# Predictions of a model fitted to DFT for known or invented materials (not first-principles results)

At the ML-r2SCAN+rVV10 with HSE06 band edges level, P2_1/c SrNb2O6(010) on top of P6_3mc InN(11-20) shows a valence offset (film less substrate) of -1.91 eV.
According to ML-r2SCAN+rVV10 with HSE06 band edges, I4/mcm Ba3SiO5(110) on top of F-43m TbNiSb(110) (remark: 4f levels left out) has a valence offset (film less substrate) of -3.07 eV.
According to ML-r2SCAN+rVV10 with HSE06 band edges, Pm-3m SrTiO3(100) on top of P6_3mc ZnO(10-10) has a valence offset (film less substrate) of -0.15 eV.
According to ML-r2SCAN+rVV10 with HSE06 band edges, P4/nmm BaZrN2(001) on Cm B4C(010) has a valence offset (film less substrate) of -0.08 eV.
According to ML-r2SCAN+rVV10 with HSE06 band edges, I4/mmm Rb2HgO2(110) on top of Pnma CaSc2O4(100) has a valence offset (film less substrate) of -0.15 eV.
According to ML-r2SCAN+rVV10 with HSE06 band edges, P4/nmm LiOH(001) on top of I4/mmm BaO2(001) has a valence offset (film less substrate) of -1.31 eV.
According to ML-r2SCAN+rVV10 with HSE06 band edges, I-42m Cu2ZnGeSe4(001) on top of R-3 Te4O9(0001) has a valence offset (film less substrate) of 2.79 eV.
According to ML-r2SCAN+rVV10 with HSE06 band edges, Fm-3m SrSe(100) on top of P6_3mc AlN(11-20) has a valence offset (film less substrate) of 1.16 eV.
At the ML-r2SCAN+rVV10 with HSE06 band edges level, P4_2/mnm GeO2(100) on top of P4_2/mnm SnO2(100) shows a valence offset (film less substrate) of 0.28 eV.
At the ML-r2SCAN+rVV10 with HSE06 band edges level, Fm-3m NaBr(110) on top of I4/mmm Ba4Sb2O(001) shows a valence offset (film less substrate) of -3.50 eV.
At the ML-r2SCAN+rVV10 with HSE06 band edges level, Fd-3m C(110) on top of Fm-3m SrF2(111), lattice match 2 shows a valence offset (film less substrate) of 3.12 eV.
At the ML-r2SCAN+rVV10 with HSE06 band edges level, P2_1/c SrNb2O6(010) on top of P4/nmm BiOF(001) shows a valence offset (film less substrate) of 0.11 eV.
According to ML-r2SCAN+rVV10 with HSE06 band edges, Pnma YAlO3(100) on top of Fm-3m KCl(100) has a valence offset (film less substrate) of 0.50 eV.
According to ML-r2SCAN+rVV10 with HSE06 band edges, Fm-3m Ar(111) on top of P4/nmm SrHBr(001) has a valence offset (film less substrate) of -4.20 eV.
According to ML-r2SCAN+rVV10 with HSE06 band edges, Pmc2_1 AlGaN2(100) [wurtzite (11-20)] on top of Pnna GeAsSe(001) has a valence offset (film less substrate) of -0.01 eV.
At the ML-r2SCAN+rVV10 with HSE06 band edges level, P6_3mc AlN(11-20) on top of F-43m AlSb(110) shows a valence offset (film less substrate) of -2.55 eV.
According to ML-r2SCAN+rVV10 with HSE06 band edges, Pnma NdRhO3(011) on P63/mmc InGaO3(11-20) (remark: 4f levels left out) has a valence offset (film less substrate) of 1.57 eV.
At the ML-r2SCAN+rVV10 with HSE06 band edges level, Fm-3m Rb2O(110) on Fm-3m HgF2(110), fit 2 shows a valence offset (film less substrate) of 2.15 eV.
According to ML-r2SCAN+rVV10 with HSE06 band edges, F-43m AlP(110) on top of R-3m Bi2Te2S(0001) has a valence offset (film less substrate) of -0.47 eV.
At the ML-r2SCAN+rVV10 with HSE06 band edges level, I-42d CuBSe2(101) on top of P4_2/mnm TiO2(100) shows a valence offset (film less substrate) of 2.61 eV.
At the ML-r2SCAN+rVV10 with HSE06 band edges level, F-43m BeTe(110) on top of R-3m CuAlO2(01-12) shows a valence offset (film less substrate) of 1.26 eV.
According to ML-r2SCAN+rVV10 with HSE06 band edges, Fdd2 PdF4(100) on top of Fm-3m BaF2(111) has a valence offset (film less substrate) of -0.37 eV.
According to ML-r2SCAN+rVV10 with HSE06 band edges, P63/mmc MoS2(0001) on R-3m AgScO2(0001) has a valence offset (film less substrate) of -0.46 eV.
At the ML-r2SCAN+rVV10 with HSE06 band edges level, Fm-3m RbI(110) on P63/mmc SrCuAs(10-10) shows a valence offset (film less substrate) of -3.79 eV.